Estimates from a network trained on simulations for materials that may not exist (not calculations):

formula & theory & remark & result \\
\hline
C2/c SrGa4O7(100) on C2/c ZnSiO3(100) & ML-r2SCAN+rVV10 with HSE06 band edges & - & band offset VBM(SrGa$_4$O$_7$) − VBM(ZnSiO$_3$) 0.77 eV \\
SiC$_2$N$_4$ (100) with a Bi$_{12}$GeO$_{20}$ (100) overlayer & ML-r2SCAN+rVV10 with HSE06 band edges & - & band offset VBM(Bi$_{12}$GeO$_{20}$) − VBM(SiC$_2$N$_4$) 0.09 eV \\
MgO (100) with a La$_2$SiO$_5$ (10-1) overlayer & ML-r2SCAN+rVV10 with HSE06 band edges & - & band offset VBM(La$_2$SiO$_5$) − VBM(MgO) -0.47 eV \\
Cu$_2$SiSe$_3$ (010) with a BAs (110) overlayer & ML-r2SCAN+rVV10 with HSE06 band edges & - & band offset VBM(BAs) − VBM(Cu$_2$SiSe$_3$) 0.25 eV \\
AlGa$_3$N$_4$ (010) [wurtzite (11-20)] with a CuBSe$_2$ (101) overlayer & ML-r2SCAN+rVV10 with HSE06 band edges & - & band offset VBM(CuBSe$_2$) − VBM(AlGa$_3$N$_4$) 1.63 eV \\
R-3m B6As(0001) on P-421m AgYTe2(100), fit 2 & ML-r2SCAN+rVV10 with HSE06 band edges & - & band offset VBM(B$_6$As) − VBM(AgYTe$_2$) -1.62 eV \\
CaF$_2$ (110) with a CaTiO$_3$ (001) overlayer & ML-r2SCAN+rVV10 with HSE06 band edges & - & band offset VBM(CaTiO$_3$) − VBM(CaF$_2$) 2.68 eV \\
InGaSb$_2$ (112) [zincblende (110)] with a GaAs (110) overlayer & ML-r2SCAN+rVV10 with HSE06 band edges & - & band offset VBM(GaAs) − VBM(InGaSb$_2$) -0.42 eV \\
Ca$_3$Ti$_2$O$_7$ (100) with a SrHfO$_3$ (001) overlayer & ML-r2SCAN+rVV10 with HSE06 band edges & - & band offset VBM(SrHfO$_3$) − VBM(Ca$_3$Ti$_2$O$_7$) -0.20 eV \\
GdNbO$_4$ (010) with a Te$_4$O$_9$ (0001) overlayer & ML-r2SCAN+rVV10 with HSE06 band edges & 4f levels left out & band offset VBM(Te$_4$O$_9$) − VBM(GdNbO$_4$) 0.53 eV \\
Ca$_3$SiO (110) with a SnO$_2$ (101) overlayer & ML-r2SCAN+rVV10 with HSE06 band edges & - & band offset VBM(SnO$_2$) − VBM(Ca$_3$SiO) -3.43 eV \\
BaHBr (001) with a Ba$_2$ZrS$_4$ (001) overlayer & ML-r2SCAN+rVV10 with HSE06 band edges & - & band offset VBM(Ba$_2$ZrS$_4$) − VBM(BaHBr) 0.81 eV \\
ZnO (11-20) with a BaO (100) overlayer & ML-r2SCAN+rVV10 with HSE06 band edges & - & band offset VBM(BaO) − VBM(ZnO) 0.15 eV \\
ZnGa$_2$O$_4$ (110) with a CdO (100) overlayer & ML-r2SCAN+rVV10 with HSE06 band edges & - & band offset VBM(CdO) − VBM(ZnGa$_2$O$_4$) 1.03 eV \\
MgAl$_2$Se$_4$ (0001) with an Ag$_2$ZnSiO$_4$ (010) overlayer & ML-r2SCAN+rVV10 with HSE06 band edges & - & band offset VBM(Ag$_2$ZnSiO$_4$) − VBM(MgAl$_2$Se$_4$) -0.99 eV \\
SrSnO$_3$ (001) with a SrNb$_2$O$_6$ (010) overlayer & ML-r2SCAN+rVV10 with HSE06 band edges & - & band offset VBM(SrNb$_2$O$_6$) − VBM(SrSnO$_3$) -0.27 eV \\
Pna21 ZnCl2(110) on P63mc ZnO(10-10) & ML-r2SCAN+rVV10 with HSE06 band edges & - & band offset VBM(ZnCl$_2$) − VBM(ZnO) -1.06 eV \\
PbS (100) with a GdScO$_3$ (110) overlayer & ML-r2SCAN+rVV10 with HSE06 band edges & 4f levels left out & band offset VBM(GdScO$_3$) − VBM(PbS) -2.59 eV \\
hexagonal MoS$_2$ (0001) with an AgTcO$_4$ (001) overlayer & ML-r2SCAN+rVV10 with HSE06 band edges & - & band offset VBM(AgTcO$_4$) − VBM(MoS$_2$) -1.77 eV \\
P-3m1 HfS2(0001) on P42/mnm MgSb2O6(100) & ML-r2SCAN+rVV10 with HSE06 band edges & - & band offset VBM(HfS$_2$) − VBM(MgSb$_2$O$_6$) 2.57 eV \\
NaAlF4 (010)/BaSnF6 (11-20) junction & ML-r2SCAN+rVV10 with HSE06 band edges & - & band offset VBM(NaAlF$_4$) − VBM(BaSnF$_6$) 1.02 eV \\
OsSb$_2$ (110) with a BP (111)B overlayer & ML-r2SCAN+rVV10 with HSE06 band edges & - & band offset VBM(BP) − VBM(OsSb$_2$) 0.10 eV \\
Ba$_3$SiO$_5$ (110) with a Ta$_2$O$_5$ (100) overlayer & ML-r2SCAN+rVV10 with HSE06 band edges & - & band offset VBM(Ta$_2$O$_5$) − VBM(Ba$_3$SiO$_5$) -0.98 eV \\
MnF$_2$ (110) with a SrTe (100) overlayer & ML-r2SCAN+rVV10 with HSE06 band edges & - & band offset VBM(SrTe) − VBM(MnF$_2$) 2.16 eV \\